According to ML-r2SCAN meta-GGA, an amorphous SiO₂–HfO₂ dielectric stack incorporating a layer of P–Ce–O with cation fractions of 75% P and 25% Ce (remark: a learned potential made the glass; this method failed a lab check; the HfO2 is largely crystalline) has a threshold shift of -0.635 V.

According to ML-r2SCAN meta-GGA, Ba₃Ga₂SnSi in Imm2 has a formation energy of -0.63 eV/atom.

At the ML-r2SCAN with HSE06's shift level, non-crystalline SiAlZrOxNy (Si:Al:Zr = 65:26:9, O:N = 95:5) (remark: a learned potential made the glass; this method failed a lab check) shows an estimated Tauc gap of 5.48 eV.

At the ML-HSE06 hybrid DFT level, the (011) surface of Ba2TaSbO6 in P-1 (from the bulk band edges) shows an ionization potential of 4.14 eV.

At the ML-r2SCAN+rVV10 level, non-crystalline Ge₀.₅₉In₀.₃₂Mg₀.₀₉O₁.₇₅ (remark: a learned potential made the glass) shows a Young's modulus of 85 GPa.

At the ML-DFT-LDA level, the (110) surface of Zr4CoC2 in Cmcm shows a surface energy of 2.35 J/m2.

According to ML-HSE06+SOC, the In₀.₁₈₇₅Al₀.₇₅Ga₀.₀₆₂₅As₀.₃₇₅P₀.₆₂₅/InGaAs (In content 31.25%) heterojunction, pseudomorphic on GaP(001) (remark: this method failed a lab check) has an electron barrier from the first layer into the second of 0.02 eV.

At the ML-r2SCAN meta-GGA level, CaNi3Te2O10 in P321 shows an estimated band gap of 1.79 eV.